crystal  symmetry  system  method  remark  result
Ca2Al9Zn13Ni  Pma2  -  ML-r2SCAN  -  Drude plasma frequency 4.17 eV
FeSbS  P21/c  Sb vacancy, in the growth that favours it most  ML-r2SCAN with HSE06 band edges  further charges may be stable  formation energy with the Fermi level at midgap 2.02 eV
Pd4Zn5Al  C2/m  -  ML-r2SCAN  -  estimated electronic band gap 0.00 eV
NiWO4 (010) [P2/c]/CaAg (010) [Cmcm]  -  -  ML-r2SCAN+rVV10  this method failed a lab check  work of separation 1.69 J/m²
BAs (001) contacted by Ta2AlC  -  -  ML-r2SCAN with HSE06 band edges  this method failed a lab check  n-type Schottky barrier height 1.06 eV
InAlP2 (001) contacted by ZrCr2  -  -  ML-r2SCAN  -  specific interface energy γ_i -0.45 J/m²
β-Ga1.25Al0.75O3/β-Al0.5In0.25Ga1.25O3 heterojunction, pseudomorphic on β-AlIn0.25Ga0.75O3(−201)  -  -  an ML model of a dielectric-dependent hybrid+SOC  this method failed a lab check  conduction band offset ΔE_c (positive if lower in β-Al0.75Ga1.25O3) -0.30 eV
Ti  P63/mmc  dilute Ga impurity  ML-r2SCAN  -  solution energy relative to the elemental solute -1.15 eV
CaBi2SiO6  P-1  -  ML-HSE06  -  ε_∞ 4.03
Zn in Ag at 600 K  -  -  ML-r2SCAN  -  ΔG_seg at grain boundaries -0.14 eV
InGa2NiSbS7  P21/m  -  ML-r2SCAN+rVV10  -  shear modulus 19.8 GPa
Y2Zr4Cd3Ni4Pt5  R-3  -  ML-revTPSS  -  estimated electronic band gap 0.00 eV
Ti3Nb deposited on a-HfO2  -  -  ML-r2SCAN  a learned potential made the glass; this method failed a lab check  Φ_m,eff 3.61 eV
Na2Ca3Zn2Al2N6  P1  -  ML-r2SCAN+rVV10  -  incompressibility 106 GPa
Mg3ZnS4  P-43m  neutral magnesium vacancy, Mg-rich  ML-r2SCAN+rVV10  -  defect formation energy 6.42 eV
Sc2ZrNi3Y3  Amm2  -  ML-r2SCAN  -  Drude plasma frequency 2.45 eV
Zr4PdBa  P4/mmm  -  ML-r2SCAN  -  shear modulus 27.8 GPa
CuSb2Te4  Fd-3m  -  ML-HSEsol  -  estimated electronic band gap 0.00 eV
Sr2MnNbO6  I4/mmm  at 300 K  ML-r2SCAN+U  -  isotopically pure lattice thermal conductivity 4.8 W/m·K
BeGa4As4Se  R3m  (11-20) surface, from the bulk band edges  ML-HSE06  -  ionization energy 5.27 eV
amorphous La62Ta38 oxide  -  -  ML-r2SCAN  a learned potential made the glass  static dielectric constant 22.3
Bi3(WO6)(LuO3)  P63  interstitial oxygen  ML-r2SCAN with HSE06 band edges  further charges may be stable  (+1/0) defect level above the top of the valence band 0.93 eV
Ra3GeSe5  I4/mcm  -  ML-r2SCAN  -  ε_elec from r2SCAN 5.83
RuB2 (100) [Pmmn]/Ge (111) [Fd-3m] interface  -  -  ML-r2SCAN+rVV10 with HSE06 band edges  this method failed a lab check  n-type Schottky barrier height 0.65 eV
(110) CsNaTc2O6 surface  P-43m  -  ML-r2SCAN  -  E_vac − E_F 4.01 eV
(101) Mn(SCN)2 surface  C2/m  -  ML-r2SCAN  -  adsorption energy of CO calculated with the r²SCAN functional -0.27 eV
interface between Zr (0001) and BeAl2O4 (100) (olivine structure)  -  -  ML-r2SCAN+rVV10  this method failed a lab check  work of separation 2.25 J/m²
a-Ga0.51Ta0.49O1.99  -  -  ML-r2SCAN+rVV10  a learned potential made the glass  Young modulus 90 GPa
Sr3Mg7ZnO11  C2/c  -  ML-r2SCAN, quasi-harmonic to first order  -  r2SCAN-calculated average linear thermal expansivity at room temperature 12.0 ppm/°C
Rb9InPo3Au3  P-3  -  ML-r2SCAN  -  shear modulus 6.1 GPa
Y0.5La0.5ScO3/NaSbO3 heterojunction, pseudomorphic on KTaO3(001)  -  -  an ML model of a dielectric-dependent hybrid+SOC  this method failed a lab check  conduction band offset ΔE_c (positive if lower in La0.5Y0.5ScO3) -4.00 eV
Pd(111) on Pd2Si(10−11) (Fe2P structure)  -  -  ML-r2SCAN+rVV10  this method failed a lab check  work of separation 3.25 J/m²